# Approximate values from a learned model for known or invented materials (not calculations)

Calculations on largely disordered Cu3Cr in contact with amorphous Al2O3, with 2 interfacial O atoms per nm² with ML-DFT (r2SCAN) (remark: a learned potential made the glass; this method failed a lab check) yield a metal gate effective work function of 4.61 eV.
With ML-DFT (r2SCAN), we obtain for PaTaNbB3O12 in Pm an effective hole mass of 2.64 m_0.
Calculations on the β-Al0.25In0.5Ga1.25O3/β-AlIn0.5Ga0.5O3 heterojunction (substrate: β-AlIn0.25Ga0.75O3(−201)) with an ML model of a dielectric-dependent hybrid with spin–orbit coupling (remark: this method failed a lab check) yield a valence band offset (first layer relative to the second layer) of 0.16 eV.
With ML-DFT (r2SCAN), we obtain for a neutral V_{Co} center in Rh3Co5 in Cmmm (Co-rich conditions) a formation energy E_f of 1.62 eV.
Calculations on the Si(001)–BeAu interface with ML-DFT (r2SCAN) yield an interface energy per unit area of 0.89 J/m².
With ML-DD-RSH-CAM, we obtain for Ca on Cu's site in Cu2HgGeS4 in Pmn21 (remark: further charges may be stable) a (+1/0) CTL above the VBM of 1.67 eV.
With ML-r2SCAN+rVV10, we obtain for amorphous Ga16Se65Te19 (remark: a learned potential made the glass) a density of 4.77 g/cc.
With ML-DFT (r2SCAN), we obtain for ScYCaO4 in P-62m a formation enthalpy of -3.61 eV atom⁻¹.
With ML-hybrid DFT (HSE06), we obtain for CsSbCl2F4 in P42/m a predicted E_gap of 5.20 eV.
Calculations on Pd4VNb2CsSb3Te in P-42m with ML-DFT (r2SCAN) yield a bulk modulus B_0 of 43.6 GPa.
Calculations on crystalline WZrC2 on amorphous HfO2 with 7 O/nm² between them with ML-DFT (r2SCAN) (remark: a learned potential made the glass; this method failed a lab check) yield a metal gate effective work function of 4.02 eV.
With ML-r2SCAN with HSE06 band edges, we obtain for a Cl_{Se} center in Li3PSe4 in Pmn21 (remark: further charges may be stable) a (0/−1) CTL above the VBM of 1.58 eV.
Calculations on the (010) face of Nb3Zn4Ca8SbO20F4 in P-1 with ML-r2SCAN+rVV10 yield a specific surface energy of 1.18 J/m².
Calculations on the 6H-SiC(0001)–TaCo3 interface with ML-r2SCAN with HSE06 band edges (remark: this method failed a lab check) yield an electron Schottky barrier of 1.25 eV.
With ML-DFT (r2SCAN), we obtain for LaSbS3 in P212121 an average LTC at room temperature excluding isotope scattering, from r2SCAN Boltzmann transport calculations of 0.87 W/mK.
Calculations on amorphous Cu4Ti89Zr7 with ML-DFT (r2SCAN) (remark: a learned potential made the glass) yield a density of 4.89 g/cc.
Calculations on SrSiTeWO9 in P-31c (at a temperature of 300 K) with ML-DFT (r2SCAN) yield a k_L (no isotope scattering) of 6.0 W/mK.
With ML-r2SCAN+rVV10, we obtain for Al7AsSe5 in I4mm a predicted E_gap of 0.00 eV.
With ML-DFT (r2SCAN), we obtain for KTh2TeN2 in P-3m1 a predicted E_gap of 0.00 eV.
With ML-DFT (r2SCAN), we obtain for Y3Mg8 in R-3m a shear modulus of 27.1 GPa.
With ML-r2SCAN+rVV10, we obtain for cubic NaF(100) deposited on X1-La2SiO5(100) (remark: this method failed a lab check) a work of separation of 0.61 J/m².
With ML-r2SCAN+rVV10, we obtain for amorphous Zr0.42Hf0.32La0.26OxNy (N/(N+O) = 0.18) (remark: a learned potential made the glass) a density of 6.97 g/cc.
With ML-DFT (r2SCAN), we obtain for Cu3SbSe3 in Pnma a bulk modulus B_0 of 50.3 GPa.
Calculations on SnCo(AsO4)F in C2/c with ML-r2SCAN+U yield an effective hole mass of 4.1 m_0.